# Predictions of a model fitted to DFT

[ML-HSE06] orthorhombic Na2BaCeS4 (space group Imma): estimated direct band gap = 2.10 eV
[ML-r²SCAN] monoclinic Sr2Ir6InGe (space group C2/m): lowest Drude plasma frequency = 1.47 eV
[ML-r²SCAN] cubic Y4MgAg3 (space group Im-3m): reflectivity (550 nm) = 45.3 %
[ML-r2SCAN+rVV10] cubic Ba4As2S (space group Fd-3m), evaluated at temperature T = 300 K: lattice thermal conductivity = 1.82 W/(m K)
[ML-r2SCAN+rVV10 shifted to the HSE06 gap] cubic FrBr (space group Pm-3m): Abbe number = 35.6
[ML-r²SCAN] NbFe2Rh3 (space group P-62m): saturation magnetisation μ_0M_s = 0.808 T
[ML-r²SCAN] rhombohedral Ba2SrPt7B2 (space group R-3m): width of the hyperbolic region = 0.000 eV
[ML-r²SCAN] VWMn (space group P4mm): d(log moment)/d(log volume) = 2.43
[ML-r2SCAN+U and HSE06] Ag3Ni2F7 (space group I4/mmm): ionic permittivity = 11.6
[ML-r2SCAN+rVV10 shifted to the HSE06 gap] CdCa5Sb4 (space group C2/m): maximum theoretical PV efficiency for a 0.5-micrometer-thick absorber (direct absorption only) = 11.2 %
[ML-r2SCAN+rVV10] amorphous Zr63Fe21Ta16 oxide (remark: a learned potential made the glass): mean coordination of the cations = 6.16
[ML-r2SCAN shifted to the HSE06 gap] triclinic C7H8N2O4S (space group P-1): estimated energy difference ΔE (absorption onset minus band gap) = 0.060 eV
[ML-r²SCAN] monoclinic Pd2Ge2Cu3 (space group C2/m): lowest principal unscreened plasma frequency = 4.94 eV
[ML-r2SCAN shifted to the HSE06 gap] RbSbF6 (space group Pnnm): refractive-index anisotropy at 589 nm = 0.0067
[ML-r²SCAN] tetragonal La2HfZrN3 (space group I41md): solar absorptance of an opaque sample = 53.7 %
[ML-PBEsol+U] trigonal BaRhMoO6 (space group P312): ionic permittivity = 15.8